Estimated by a model fitted to DFT

{"compound": "corundum (aluminium oxide)", "system": "Sb-F pair (Sb_Al–F_O)", "method": "ML-DFT-HSE06", "remark": "shallow levels aren't counted", "ε(+1/-1) − Ev [eV]": 6.34}